Machine-learning estimates, not calculations

Calculations on Pm-3m YAg(110) on top of R-3m NaInSe2(11-20) with ML-predicted r2SCAN+rVV10 (remark: this method failed a lab check: work of separation) yield an interfacial work of separation of 1.9 J/m2.
Calculations on Pmmn Cu3Sn(001) on top of P-3m1 PdTe2(0001) with ML-predicted r2SCAN+rVV10 yield an interfacial work of separation of 0.9 J/m2.
Calculations on R-3m YOF(0001) on top of P-3m1 CaMg2As2(0001) with ML-predicted r2SCAN+rVV10 yield an interfacial work of separation of 0.5 J/m2.
With ML-predicted r2SCAN+rVV10, we obtain for P-3m1 TiTe2(0001) on top of Pnma LaRhO3(110) (remark: this method failed a lab check: work of separation) an interfacial work of separation of 0.7 J/m2.
Calculations on Pm-3m TiRu(111) on top of P6/mmm NdGa2(0001) with ML-predicted r2SCAN+rVV10 yield an interfacial work of separation of 4.3 J/m2.
Calculations on Pm-3m RuAl(100) on top of Fd-3m LuRh2(110) with ML-predicted r2SCAN+rVV10 yield an interfacial work of separation of 4.5 J/m2.
With ML-predicted r2SCAN+rVV10, we obtain for P4/mmm FePd(001) on Pnma BaH2(100) (remark: this method failed a lab check: work of separation) an interfacial work of separation of 2.1 J/m2.
Calculations on Fm-3m LaN(100) on top of Cmc21 Ca3Ti2O7(100) with ML-predicted r2SCAN+rVV10 yield an interfacial work of separation of 2 J/m2.
Calculations on Pnnm CuSe2(010) on Pbcn V2C(010) with ML-predicted r2SCAN+rVV10 yield an interfacial work of separation of 2.9 J/m2.
With ML-predicted r2SCAN+rVV10, we obtain for P63/mmc Zr2InN(0001) on top of C2/m CuAl(001) an interfacial work of separation of 3.8 J/m2.
Calculations on Fd-3m C(110) on I41/a SrMoO4(112) with ML-predicted r2SCAN+rVV10 yield an interfacial work of separation of 0.9 J/m2.
With ML-predicted r2SCAN+rVV10, we obtain for Pm-3m ThRh3(111) on top of Pnnm PtGe2(010) an interfacial work of separation of 3.1 J/m2.
Calculations on Be(0001) on top of rock salt-type TiC(110) with ML-predicted r2SCAN+rVV10 (remark: this method has passed no lab check, and failed one on pairs that react) yield an interfacial work of separation of 4.5 J/m2.
Calculations on P6/mmm YB2(10-11) on P4/mmm FePt(101) with ML-predicted r2SCAN+rVV10 yield an interfacial work of separation of 3 J/m2.
Calculations on I41/amd ZrSiO4(100) on top of P63mc InN(10-10) with ML-predicted r2SCAN+rVV10 yield an interfacial work of separation of 1 J/m2.
Calculations on P-3m1 PtSe2(0001) on Fm-3m Co2FeSi(110) with ML-predicted r2SCAN+rVV10 yield an interfacial work of separation of 1.4 J/m2.
Calculations on I4/mmm Pt2Si(100) on top of C2/c Nb2O5(001) with ML-predicted r2SCAN+rVV10 (remark: this method failed a lab check: work of separation) yield an interfacial work of separation of 0.7 J/m2.
Calculations on Im-3m Ta(110) on top of I4/mmm La2O2Te(102) with ML-predicted r2SCAN+rVV10 (remark: this method failed a lab check: work of separation) yield an interfacial work of separation of 1.2 J/m2.
Calculations on Fddd TiSi2(010) on top of Pm-3m TiIr3(111) with ML-predicted r2SCAN+rVV10 yield an interfacial work of separation of 4.6 J/m2.
With ML-predicted r2SCAN+rVV10, we obtain for Fm-3m Pt(100) on top of R-3c InBO3(10-11) (remark: this method failed a lab check: work of separation) an interfacial work of separation of 1.2 J/m2.
Calculations on Pd(111) on TiO2(100) (rutile structure) with ML-predicted r2SCAN+rVV10 (remark: this method failed a lab check: a work of adhesion's change between two substrates) yield an interfacial work of separation of 0.9 J/m2.
With ML-predicted r2SCAN+rVV10, we obtain for P4/mcc NbTe4(110) on top of P21/c Pt5Se4(001) an interfacial work of separation of 0.5 J/m2.
With ML-predicted r2SCAN+rVV10, we obtain for Pbcn Mo2C(101) on P21/m Ir4Si5(001) an interfacial work of separation of 4.5 J/m2.
Calculations on Pm-3m Cu3Au(110) on top of Fd-3m LaPt2(100) with ML-predicted r2SCAN+rVV10 yield an interfacial work of separation of 2.9 J/m2.
With ML-predicted r2SCAN+rVV10, we obtain for Ag(001) on top of δ-MoN-type MoN(0001) (remark: this method has passed no lab check, and failed one on pairs that react) an interfacial work of separation of 1.9 J/m2.
With ML-predicted r2SCAN+rVV10, we obtain for Cr(110) on top of B-ended CuAl2-type W2B(001) (remark: this method has passed no lab check, and failed one on pairs that react) an interfacial work of separation of 5 J/m2.
With ML-predicted r2SCAN+rVV10, we obtain for Fd-3m YPt2(110) on Fm-3m Pd(110) an interfacial work of separation of 4.2 J/m2.
With ML-predicted r2SCAN+rVV10, we obtain for Pm-3m Mg3NF3(100) on top of Pnma BaCu2Se2(100) an interfacial work of separation of 1.2 J/m2.
With ML-predicted r2SCAN+rVV10, we obtain for Pm-3m MgPd(110) on top of P-3m1 BaMg2P2(0001) (remark: this method failed a lab check: work of separation) an interfacial work of separation of 1.2 J/m2.
Calculations on R32 Ni3S2(10-11) on I4/mmm Gd2BiO2(001) with ML-predicted r2SCAN+rVV10 yield an interfacial work of separation of 3.1 J/m2.
With ML-predicted r2SCAN+rVV10, we obtain for Pm-3m Ti3AlN(100) on top of Pm-3m FeCo(110) an interfacial work of separation of 4 J/m2.
Calculations on P6/mmm AlB2(0001) on top of P-31c Ti3O(0001) with ML-predicted r2SCAN+rVV10 yield an interfacial work of separation of 7.2 J/m2.